Neural-network predictions for possibly hypothetical materials (not calculations)

Formula, Symmetry, System, Method, Surface energy per unit area [J m⁻²]
Ca2MoO4, "Fd-3m, #227", (111)-oriented surface, ML-r²SCAN, 1.1
Rb2Sr8Ge3S7, "C2/m, #12", (010)-oriented surface, ML-r²SCAN, 0.5